Estimated by a model fitted to DFT

SiC (F-43m), Ba hopping via vacancies, 3C, on Si's site, paired with a vacancy of Si, charge 0; estimated HSE06; hopping barrier for long-range diffusion: 5.46 eV
crystalline InGaZnO4, with Ga and Zn ordered in rows, nearest-neighbour configuration of As substituting for Zn and one W atom in place of a host In atom; estimated HSE06 (remark: shallow levels aren't counted); transition level above valence band (+6/+4): 1.07 eV
bixbyite In2O3, complex of the N_i defect and the Ca_In substitutional defect at nearest-neighbour separation; ML-HSE06 (remark: shallow levels aren't counted); ε(0/-1) above the valence band maximum: 2.54 eV
monoclinic HfO2, complex of Be replacing a Hf atom and a Hf vacancy; surrogate HSE06 (remark: shallow levels aren't counted); ε(-2/-4) above the valence band maximum: 2.29 eV
hexagonal La2O3 (P-3m1), Te on O's site next to interstitial Cl; surrogate HSE06; complex binding energy, Te_O(-2) + Cl_i(-1) → Te_O–Cl_i(-3): 0.52 eV
litharge-type SnO, Si substituting for Sn and P occupying one O site on neighbouring sites; estimated HSE06; complex binding energy with E_F at mid-gap: 0.3 eV
α-quartz SiO2, Y substituting for Si next to a K interstitial; surrogate HSE06; energy gain upon Y_Si(0) + K_i(+1) → Y_Si–K_i(+1): 0.83 eV
wurtzite AlN, As substituting for N adjacent to a vacant N site; ML-estimated HSE06 (remark: shallow levels aren't counted); position of the +2/+1 level above the VBM: 1.09 eV
rhombohedral LaAlO3, lanthanum vacancy paired with interstitial cobalt; ML-predicted HSE06; binding energy of the neutral pair: 9.72 eV
monoclinic ZrO2, extra, interstitial H atom beside In substituting for Zr; ML-predicted HSE06; binding energy when E_F lies at the conduction band's bottom: -0.08 eV
wurtzite BeO (P63mc), Zn on Be's site next to interstitial vanadium (V, which isn't a vacancy); ML-hybrid DFT (HSE06); binding energy (positive if they attract) (Zn_Be(-1) + vanadium_i(-1) → Zn_Be–vanadium_i(-2)): 1.67 eV
zinc-blende GaAs, V_Ga-K_i pair; surrogate HSE06; energy released by the reaction v_Ga(-1) + K_i(+1) → v_Ga–K_i(0): 0.76 eV